{"formula": "Sr6Nb6Co2CuO24", "sg": "C2/m", "xc": "ML-r2SCAN+U", "effective mass (holes) [m₀]": 5.1}
{"formula": "Rb4AgOs3C2N6", "sg": "Cm", "xc": "ML-r2SCAN, averaged at 300 K, over all directions", "mean hole effective mass mh* [m₀]": 2.86}
{"formula": "NbAgS4", "sg": "C2221", "xc": "ML-r2SCAN+U", "effective mass (holes) [m₀]": 1.08}
{"formula": "RbInHP3O10", "sg": "C2", "xc": "ML-r2SCAN", "effective mass (holes) [m₀]": 8.3}
{"formula": "Cs8PdI6", "sg": "Pbcm", "xc": "ML-r2SCAN+rVV10", "effective mass (holes) [m₀]": 5.5}
{"formula": "Li6Y2UN6", "sg": "P-31m", "xc": "ML-r2SCAN", "effective mass (holes) [m₀]": 1.18}
{"formula": "Fr2SeCl6", "sg": "Fm-3m", "xc": "ML-r2SCAN+rVV10", "effective mass (holes) [m₀]": 3.05}
{"formula": "DyGaCu4Ag2SeO10", "sg": "P-1", "xc": "ML-r2SCAN+rVV10", "effective mass (holes) [m₀]": 5.2}
{"formula": "Rb3NbTe2Se2", "sg": "Pnma", "xc": "ML-r2SCAN+rVV10", "effective mass (holes) [m₀]": 1.55}
{"formula": "Ra4LaZn2Te2AuO14", "sg": "C2", "xc": "ML-r2SCAN, without spin-orbit coupling, averaged at 300 K, over all directions", "mean hole effective mass mh* [m₀]": 2.30}
{"formula": "Y2CS", "sg": "R-3m", "xc": "ML-r2SCAN", "effective mass (holes) [m₀]": 0.45}
{"formula": "K2TeSe4", "sg": "C2/m", "xc": "ML-r2SCAN+rVV10", "effective mass (holes) [m₀]": 0.70}